These calculated values have been blurred a little, so none is exact

formula & space group & case & functional & remark & result \\
\hline
beta-Ga2O3 & C2/m & Mg on Ga's site next to Zn on Ga's site & approximate HSE06 & the host may rearrange around Mg_Ga–Zn_Ga(+1) & transition level below conduction band (+1/0) 3.74 eV \\
α-Al2O3 & R-3c & hafnium-for-aluminum substitution neighboring a zirconium-for-aluminum substitution (Hf_{Al}–Zr_{Al}) & approximate HSE06 & - & transition level below conduction band (+1/0) 2.32 eV \\
ZrHfO4 & Pc & nitrogen-for-oxygen substitution neighboring an yttrium-for-zirconium substitution (N_{O}–Y_{Zr}), alloy in an ordered configuration & approximate HSE06 & the host may rearrange around N_O–Y_Zr(+4); N_O–Y_Zr(+4) may not be converged & transition level below conduction band (+4/+3) 4.58 eV \\
wurtzite GaN & P63mc & F on N's site next to a vacancy of Ga & approximate HSE06 & - & transition level below conduction band (0/-1) 2.07 eV \\
hexagonal La2O3 & P-3m1 & fluorine-for-oxygen substitution neighboring a vacancy on the oxygen sublattice (F_{O}–V_{O}) & approximate HSE06 & - & transition level below conduction band (+2/+1) 1.1 eV \\
m-ZrO2 & - & nitrogen-for-oxygen substitution neighboring a niobium-for-zirconium substitution (N_{O}–Nb_{Zr}) & approximate HSE06 & N_O–Nb_Zr(+5) may not be converged & transition level below conduction band (+5/+3) 3.69 eV \\
HfSiO4 & I41/amd & Ti on Hf's site next to a vacancy of Hf & approximate HSE06 & - & transition level below conduction band (0/-2) 4.99 eV \\
beta-Si3N4 & P63/m & carbon-for-nitrogen substitution neighboring an oxygen-for-nitrogen substitution (C_{N}–O_{N}) & approximate HSE06 & C_N–O_N(-1) has rearranged away from the named sites; the host may rearrange around C_N–O_N(-1); C_N–O_N(-2) has rearranged away from the named sites; the host may rearrange around C_N–O_N(-2) & transition level below conduction band (-1/-2) 1.68 eV \\
cubic diamond (C) & - & boron-vacancy complex (B_{C}–V_{C}) & approximate HSE06 & - & transition level below conduction band (+1/0) 4.31 eV \\
ZnGaInO4 & P2/m & aluminum-for-zinc substitution neighboring the fluorine interstitial (Al_{Zn}–F_{i}), alloy in an ordered configuration & approximate HSE06 & the host may rearrange around Al_Zn–F_i(+1) & transition level below conduction band (+1/0) 2.62 eV \\
h-BN & P63/mmc & Si on B's site next to a vacancy of B & approximate HSE06 & Si_B–v_B(+1) has rearranged away from the named sites & transition level below conduction band (+1/0) 4.16 eV \\
sinoite (Si2N2O) & - & boron-for-silicon substitution neighboring a carbon-for-nitrogen substitution (B_{Si}–C_{N}) & approximate HSE06 & B_Si–C_N can rearrange into a lower defect & transition level below conduction band (-1/-2) 2.24 eV \\